{"formula": "Ag alloyed with Br (T = 450 K)", "xc": "ML-r²SCAN", "grain-boundary segregation free energy ΔG_seg [eV]": -0.57}
{"formula": "Rh alloyed with Mn (T = 750 K)", "xc": "ML-r²SCAN", "grain-boundary segregation free energy ΔG_seg [eV]": -0.13}
{"formula": "Si in hcp Co at 800 K", "xc": "ML-r²SCAN", "grain-boundary segregation free energy ΔG_seg [eV]": -0.25}
{"formula": "Rh alloyed with La (T = 900 K)", "xc": "ML-r²SCAN", "grain-boundary segregation free energy ΔG_seg [eV]": -1.78}
{"formula": "Mo in Ru at 600 K", "xc": "ML-r²SCAN", "grain-boundary segregation free energy ΔG_seg [eV]": -0.15}
{"formula": "Mo alloyed with Co (T = 900 K)", "xc": "ML-r²SCAN", "grain-boundary segregation free energy ΔG_seg [eV]": -1.02}
{"formula": "Co alloyed with H (T = 800 K)", "xc": "ML-r²SCAN", "grain-boundary segregation free energy ΔG_seg [eV]": -0.21}
{"formula": "Ni alloyed with O (T = 500 K)", "xc": "ML-r²SCAN", "grain-boundary segregation free energy ΔG_seg [eV]": -1.32}
{"formula": "Ru alloyed with Mo (T = 500 K)", "xc": "ML-r²SCAN", "grain-boundary segregation free energy ΔG_seg [eV]": -0.16}
{"formula": "P in Pt at 400 K", "xc": "ML-r²SCAN", "grain-boundary segregation free energy ΔG_seg [eV]": -1.49}
{"formula": "Ag alloyed with La (T = 450 K)", "xc": "ML-r²SCAN", "grain-boundary segregation free energy ΔG_seg [eV]": -0.98}
{"formula": "Ti alloyed with Cu (T = 600 K)", "xc": "ML-r²SCAN", "grain-boundary segregation free energy ΔG_seg [eV]": -0.40}
{"formula": "Ba in Ag at 450 K", "xc": "ML-r²SCAN", "grain-boundary segregation free energy ΔG_seg [eV]": -1.43}
{"formula": "Au alloyed with Pt (T = 750 K)", "xc": "ML-r²SCAN", "grain-boundary segregation free energy ΔG_seg [eV]": -0.06}
{"formula": "Au alloyed with F (T = 550 K)", "xc": "ML-r²SCAN", "grain-boundary segregation free energy ΔG_seg [eV]": -0.46}
{"formula": "Cu alloyed with Tc (T = 550 K)", "xc": "ML-r²SCAN", "grain-boundary segregation free energy ΔG_seg [eV]": -0.30}
{"formula": "Ta alloyed with Te (T = 500 K)", "xc": "ML-r²SCAN", "grain-boundary segregation free energy ΔG_seg [eV]": -0.96}
{"formula": "Co in hcp Co at 400 K", "xc": "ML-r²SCAN", "grain-boundary segregation free energy ΔG_seg [eV]": -0.11}
{"formula": "Ir alloyed with O (T = 850 K)", "xc": "ML-r²SCAN", "grain-boundary segregation free energy ΔG_seg [eV]": -1.34}
{"formula": "Zr in Ti at 700 K", "xc": "ML-r²SCAN", "grain-boundary segregation free energy ΔG_seg [eV]": -0.16}
{"formula": "Ni alloyed with F (T = 400 K)", "xc": "ML-r²SCAN", "grain-boundary segregation free energy ΔG_seg [eV]": -1.49}
{"formula": "Cu alloyed with O (T = 700 K)", "xc": "ML-r²SCAN", "grain-boundary segregation free energy ΔG_seg [eV]": -0.82}
{"formula": "Ni alloyed with Se (T = 900 K)", "xc": "ML-r²SCAN", "grain-boundary segregation free energy ΔG_seg [eV]": -0.88}
{"formula": "Pt alloyed with V (T = 900 K)", "xc": "ML-r²SCAN", "grain-boundary segregation free energy ΔG_seg [eV]": 0.02}